Neural-network predictions for materials that may not exist:

When the (110) surface of Sr2PtO4 (Pbam) (from the bulk band edges) is calculated with ML-HSE, the E_vac − E_VBM is 3.1 eV.
When MgSc₂O₄ (0 1 0) (Cmcm, No. 63) (from the bulk band edges) is calculated with ML-r2SCAN+U, the E_vac − E_VBM is 6.4 eV.
We ran ML-r²SCAN on the (001) surface of LiZn2InS4 (I-42m) (from the bulk band edges) and found that its E_vac − E_VBM is 6.0 eV.
We ran ML-r2SCAN+U on NiPdF₆ (101̄1) (R3̄, No. 148) (from the bulk band edges) and found that its E_vac − E_VBM is 9.8 eV.
We ran ML-r²SCAN on the (110) surface of Gd2O3 (Pccn) (from the bulk band edges) and found that its E_vac − E_VBM is 5.0 eV.
We ran ML-HSE on the (100) surface of Ca2FeO3F (P4/nmm) (from the bulk band edges) and found that its E_vac − E_VBM is 5.0 eV.
We ran ML-r2SCAN+U on Ba₆Tc₂ON₆ (145̄0) (R3̄, No. 148) (from the bulk band edges) and found that its E_vac − E_VBM is 2.2 eV.
When BeAl₂GeN₄ (0 0 1) (I4̄, No. 82) (from the bulk band edges) is calculated with ML-HSE, the E_vac − E_VBM is 6.5 eV.